These calculated values have been blurred a little, so none is exact.

Q: What is the approximate r2SCAN+rVV10 work of separation for the Nb(110)/PtCoO2(11−20) interface (remark: this method failed its lab check)? A: 4.56 J/m².
If approximate PBE0 is used for the Hf_Al-Sc_Al complex in wurtzite aluminium nitride, the resulting binding energy (positive if they attract) (Hf_Al(-1) + Sc_Al(0) → Hf_Al–Sc_Al(-1)) is 1.0 eV.
Approximate r²SCAN puts the migration barrier (within the (0 0 1) plane) for Zn_i diffusion in wurtzite gallium mononitride (q=+2) at about 0.9 eV.
Within approximate r²SCAN, the segregation energy (from the interior of Si0.5Ge0.5) for F as an interstitial at the interface of Si0.5Ge0.5 on Si(001) (1.69×10¹⁴ per cm²) (remark: the alloy is an ordered stand-in) comes to about 0.04 eV.
The electron barrier from the lower sheet into the upper obtained with approximate r2SCAN+rVV10 with HSE06 band edges for monolayer BiOI stacked on monolayer Mo0.5W0.5Se2 is -1.0 eV.
[approximate r2SCAN+rVV10] The work of separation for I41md TaP(101) on I41/amd TiO2(101) (remark: this method failed a lab check: work of separation) is about 1.15 J/m².
The approximate r²SCAN number for the unrelaxed work of separation of Zn on an a-HfO2 substrate (remark: a learned potential made the glass) is 1.14 J/m².
For the binding energy (positive if they attract) (Fermi level at the host's own trapped hole's level) for Mg on Zr's site next to N on O's site in monoclinic ZrO2 (P21/c) (remark: Mg_Zr–N_O(+5) has rearranged away from the named sites; Mg_Zr–N_O(+5) may not be converged; the host may rearrange around Mg_Zr(+2)), the approximate HSE value is about 2.6 eV.
The approximate r2SCAN+rVV10 with HSE06 band edges number for the conduction offset (film less substrate) of Cc Cu2GeS3(010)/F-43m InP(110) is 0.33 eV.
Next is the Ga_Hf-W_Hf complex in monoclinic ordered Hf0.5Zr0.5O2 (Pc, No. 7, ordered alloy structure) (remark: some electrons of Ga_Hf–W_Hf(-7) may be the host's own; Ga_Hf–W_Hf(-7) may not be converged; the host may rearrange around Ga_Hf–W_Hf(-7); a level of Ga_Hf–W_Hf may be missing), where approximate HSE puts the metastable transition level above valence band (-6/-7) at about 5.59 eV.
Evaluating the binding energy (positive if they attract) (between neutral defects) for the F_i-H_i complex in diamond cubic elemental silicon with approximate HSE gives 1.54 eV.
[approximate HSE] The migration barrier (within the (0 0 1) plane) for Mn_i diffusion in 4H-carborundum (q=+2, unpaired electrons: 5) is 2.07 eV.
